Machine-learning estimates, not calculations

Formula & Theory & Work of separation [J/m²] \\
\hline
cubic YSb(100) deposited on hexagonal V$_{2}$AlC(0001) & ML-r2SCAN+rVV10 & 2.6 \\